Rough figures, taken from calculations and perturbed at random

{"formula": "monoclinic HfO2", "case": "Ti_Hf-Mg_Hf pair", "xc": "approximate hybrid DFT (HSE06)", "remark": "Mg_Hf–Ti_Hf(-4) may not be converged", "binding energy of the complex (Fermi energy at the conduction band edge, > 0 is attractive) [eV]": -0.56}